These calculated values have been blurred a little, so none is exact

GaN, As_N-Sn_Ga associate
functional: approximate HSE06 hybrid DFT
E_bind (Fermi energy at the valence band edge, positive = bound): -0.18 eV

4H-SiC, Sc_Si-O_i associate
functional: approximate HSE06 hybrid DFT
E_bind (Sc_Si^0 + O_i^+ ⇌ (Sc_Si-O_i)^+, positive = bound): 1.08 eV

ZnO, Zn-vacancy-assisted migration of Zn-site Ca, q = -2
functional: approximate r2SCAN meta-GGA
barrier to migration along the (0 0 1) plane: 1.4 eV

AlN, N-vacancy-assisted migration of N-site S, q = +2
functional: approximate r2SCAN meta-GGA
remark: The guest and the vacancy have formal charges of one sign, so they may repel, and be kept together only by the definition
barrier to migration along the (0 0 1) plane: 4.93 eV

zinc-blende InP (F-43m), O on P's site
functional: approximate HSE06 hybrid DFT
E_CBM - E(+/0): -0.14 eV

GaP, migration of the C interstitial, q = 0
functional: approximate r2SCAN meta-GGA
energy barrier for three-dimensional migration: 0.89 eV

α-Al2O3, v_Al-H_i associate
functional: approximate HSE06 hybrid DFT
remark: v_Al can rearrange into a lower defect
E_bind (v_Al^2- + H_i^+ ⇌ (v_Al-H_i)^-, positive = bound): 2.32 eV

m-HfO2, Ba_Hf-Sc_Hf associate
functional: approximate HSE06 hybrid DFT
remark: the host may rearrange around Ba_Hf–Sc_Hf(-1)
E(-/3-) - E_VBM: 2.22 eV